Estimates, from a fitted model

Columns: ML-estimated highest optical mode frequency [cm⁻¹]; ML-estimated bulk modulus [GPa]
NbS4Yb = 410, 69
GdC2As2 = 1200, 51
NiCr0.8Rh1.2S4 = 390, 99
ZrO0.045N0.855 = 550, 224
Cs2RbZnCdCl7 = 310, 20.2
In5C3N = 850, 102
Gd4Pb13Sr3 = 140, 44.6
Ni2BaO4 [Cmmm] = 660, 117
LiBiTe2 = 200, 30.4
Br4CuK2 = 250, 15.1
Ge1.88C0.12H2Te3 = 1500, 16.6
ClCo3Nd4O10 = 690, 136
B4LuPt = 940, 206
SrLa2B10O19 = 1500, 110
AsV3O9 = 1000, 71
B2H10I2O9 = 3400, 20.6
SbSc3 = 260, 68
AgCoOS = 590, 105
I11Nb6Rb = 250, 20.5
H4Na2Zn = 1500, 20.4
CdIn4S4Se3 = 330, 40.9
LiO2Tb = 610, 108
S3SiSn = 600, 20.5
Au2Eu4F4N4Sn = 580, 92